A fitted model's guesses for known or invented materials (not simulated directly).

| Formula | Space group | Theory | Real permittivity ε′ at 633 nm |
|---|---|---|---|
| GaLa6Ca | Amm2 | ML-r2SCAN | -12.7 |
| ScRuP | P-62m | ML-r2SCAN | 11.7 |
| RhSr2Ge3 | Pmm2 | ML-r2SCAN+rVV10 | 1.1 |
| ZnAl2Nb | Pmmn | ML-r2SCAN | 9.2 |
| AuPd2Mg6 | P-3m1 | ML-r2SCAN | -11.5 |
| Pd2Mn8ScCe | P3 | ML-r2SCAN | -0.5 |
| Zn11FeBa | C2/m | ML-r2SCAN | -10.0 |
| InRh4Ca2Sb3 | P-4m2 | ML-r2SCAN | -4.8 |
| Zn2Sc2Y | Cmcm | ML-r2SCAN | 1.3 |
| Sn4GaZn5 | P4/mmm | ML-r2SCAN | -33.1 |
| SrSn3Pd | Amm2 | ML-r2SCAN | -2.9 |
| Sn5GaSr | C2/m | ML-r2SCAN | -12.2 |
| InZn2AgSe4 | Pm | ML-r2SCAN | 7.7 |
| Au4Pd4Ir2La3Ca2 | F-43m | ML-r2SCAN | -3.3 |
| In2V3Ti2Si | P4/mbm | ML-r2SCAN | 6.0 |
| SnCo27Mg6Sb2 | Pmm2 | ML-r2SCAN | -7.6 |
| Zn9Mg4La | I4/mcm | ML-r2SCAN | -15.0 |
| SrCo2InAl | P21/c | ML-r2SCAN | -3.1 |
| CdCuSi | Fmmm | ML-r2SCAN | -1.5 |
| Si7Sb3Pd5Rh | R3m | ML-r2SCAN | 4.2 |
| RuNbSi | Ima2 | ML-r2SCAN | 9.7 |
| NiIr2Si | I4/mmm | ML-r2SCAN | 3.1 |
| Co2Pu | Fd-3m | ML-r2SCAN | -2.3 |
| CoTiScHoGe2 | R3m | ML-r2SCAN | 7.8 |
| CaY3Cu4 | P4/mmm | ML-r2SCAN | -3.3 |
| Al2Mg6Ca3 | Imm2 | ML-r2SCAN | -15.4 |
| Ti3AuH3 | Pm-3n | ML-r2SCAN | -1.7 |
| Sn4Ga3FeBa2 | P-4m2 | ML-r2SCAN | 0.0 |
| Mn4TiSi | F-43m | ML-r2SCAN | 0.1 |
| Ni3Pu5 | I4/mcm | ML-r2SCAN | -5.0 |
| CdCu3S4 | I-42m | ML-r2SCAN | -1.8 |
| skutterudite Ru4EuSb12 | - | ML-r2SCAN | 20.8 |